Estimates only: a machine-learned model predicted what each named method would give, and no value below is a calculation or measurement. Some random noise has been added.

Within the estimated HSE06 approximation, the binding energy (separated minus paired, all defects neutral) for a complex of a single Nb atom replacing Cu and the Ni_i defect at nearest-neighbour separation in Cu2O (Pn-3m) takes the value 1.7 eV.
The estimated HSE06 pair binding energy (energy of the isolated neutral defects minus that of the neutral pair) for the nearest-neighbour pair of an interstitial Ru atom and Na on the Ga sublattice in wurtzite GaN is 4.5 eV.
Entry for the first-neighbour pair formed by In at a site normally held by Zn and the Mn_i defect in wurtzite ZnO: estimated HSE06 neutral-pair binding energy = about 0.5 eV.
For a system consisting of the 1NN complex of the O monovacancy with Na at a site normally held by Zr in HfZrO4, the estimated HSE06 complex binding energy (sum of the two neutral formation energies minus that of the neutral pair) is 7.4 eV.
Within estimated HSE06, the defect binding energy (pair and separate parts all uncharged, positive means bound) for the nearest-neighbour configuration of an interstitial N atom and an interstitial Cu atom in InGaAs2 (P-4m2) comes to 1.52 eV.
For reference, the estimated HSE06 neutral complex binding energy for a complex of one Al atom in place of a host Ge atom and a single W interstitial at nearest-neighbour separation in GeO2 (P42/mnm) is 4.3 eV.
The estimated HSE06 prediction for the pairing energy (isolated neutral defects minus neutral pair, positive if bound) of an extra Ta atom between lattice sites paired with the Cr_i defect at nearest-neighbour distance in polar orthorhombic HfO2 is 1.04 eV.
For an empty O lattice site in the first coordination shell of Te occupying one O site in TiO2 (P42/mnm) (remark: all defects neutral), estimated HSE06 gives the defect-defect binding energy as 0.8 eV.
In estimated HSE06, the association energy (energy released on pairing, with all species neutral) associated with C occupying one O site in the first coordination shell of the Au interstitial in In2O3 is about 0.98 eV.
The predicted pair binding strength (energy by which the neutral pair lies below its separate neutral constituents) for the S_i defect immediately neighbouring the Sc interstitial in zinc-blende GaAs, using estimated HSE06, is 2.0 eV.
With estimated HSE06, the pair binding energy (neutral charge states, negative if unbound) for a single C atom replacing O adjacent to Nb occupying one In site in bixbyite In2O3 is 2.0 eV.
For Cl on the O sublattice directly beside an interstitial Cr atom in bixbyite In2O3, we find the estimated HSE06 binding energy (neutral pair relative to its separate neutral parts, positive if bound) to be -0.90 eV.
If you need the binding energy (separated minus paired, all defects neutral) for the nearest-neighbour configuration of a single Mo atom replacing B and the Cl_i defect in BN (F-43m), estimated HSE06 gives 1.0 eV.
Estimated HSE06 | the nearest-neighbour pair of Sb occupying one O site and an interstitial C atom in Ga2O3 | binding energy (separated minus paired, all defects neutral) | 0.1 eV
According to estimated HSE06, the pair binding energy for Te on the O sublattice in the first coordination shell of the vanadium interstitial in BeO (P63mc) (remark: all defects neutral) equals -0.02 eV.
The estimated HSE06 data give the pair binding energy (neutral charge states, negative if unbound) for a complex of N substituting for O and Si on the O sublattice at nearest-neighbour separation in hexagonal La2O3 as 1.4 eV.
For reference, the estimated HSE06 pair binding energy for the first-neighbour pair formed by a single Pd interstitial and P at a site normally held by O in anatase TiO2 (remark: all defects neutral) is 2.78 eV.
